# Approximate values from a learned model for materials that may not exist (not first-principles results)

Calculations on a-Fe₇₇Mo₈B₁₅ (at.%) with ML-DFT-r2SCAN (remark: a learned potential made the glass) yield a formation energy of 0.11 eV per atom. With ML-r2SCAN, quasi-harmonic to first order, we obtain for La9Cd3As14 in P3 a direction-averaged linear expansion coefficient αL(300 K) computed with the r2SCAN functional of 12.1 ppm/K. With ML-r2SCAN+rVV10, we obtain for melt-quenched amorphous (ZnO)₀.₈₁(SiO₂)₀.₁₉ (remark: a learned potential made the glass) an E-modulus of 85 GPa. With ML-DFT-HSE06, we obtain for interstitial Mg in MgSc2S4 in Fd-3m (remark: further charges may be stable) a (+/0) CTL above the VBM of 2.60 eV.